Surrogate-model predictions

cubic GaAs, I on As's site next to a vacancy of Ga | ML-HSE06 | equilibrium binding energy at the conduction band's bottom 2.39 eV
HfZrO4 (Pc), Y at a Hf site beside a Se_O substitution, an ordered alloy | ML-HSE06 (remark: shallow levels aren't counted) | thermodynamic +3/+1 level above the valence band 1.34 eV